Surrogate-model predictions for possibly hypothetical materials (not first-principles results):

ML-r2SCAN+rVV10 predicts that Ni(111) on Mo2N(100) (anti-anatase structure) (remark: this method failed a lab check) has an interface separation energy of 3.85 J/m^2.

ML-r2SCAN+rVV10 gives palladium(111) in contact with Sn-terminated titanium tin carbide (0001) (remark: this method failed a lab check) an interface separation energy of 3.42 J/m^2.

ML-r2SCAN+rVV10 gives tin(100) in contact with N-terminated ditantalum nitride (0001) (remark: this method failed a lab check) an interface separation energy of 0.94 J/m^2.

ML-r2SCAN+rVV10 gives platinum(111) in contact with quartz-structured silica(0001) (remark: this method failed a lab check) an interface separation energy of 0.38 J/m^2.

ML-r2SCAN+rVV10 gives calcium(111) in contact with V-terminated vanadium aluminum carbide (0001) (remark: this method failed a lab check) an interface separation energy of 2.27 J/m^2.

ML-r2SCAN+rVV10 predicts that antimony(0001) in contact with cobalt monosilicide (110) (remark: this method failed a lab check) has an interface separation energy of 0.94 J/m^2.

ML-r2SCAN+rVV10 gives lead(001) in contact with TiO2-terminated strontium titanate (001) (remark: this method failed a lab check) an interface separation energy of 0.52 J/m^2.

ML-r2SCAN+rVV10 gives osmium(0001) in contact with ε-TaN-structured tantalum nitride (10−11) (remark: this method failed a lab check) an interface separation energy of 3.96 J/m^2.

ML-r2SCAN+rVV10 gives iridium(001) in contact with magnesium gallate (001) (remark: this method failed a lab check) an interface separation energy of 1.25 J/m^2.

ML-r2SCAN+rVV10 predicts that Zr(0001) on MoB2(10−14) (rhombohedral MoB2 structure) (remark: this method failed a lab check) has an interface separation energy of 4.60 J/m^2.

ML-r2SCAN+rVV10 gives Rh(111) on CaF2(110) (fluorite structure) (remark: this method failed a lab check) an interface separation energy of 0.62 J/m^2.

ML-r2SCAN+rVV10 predicts that Ir(111) on LaB6(111) (calcium hexaboride structure) (remark: this method failed a lab check) has an interface separation energy of 3.07 J/m^2.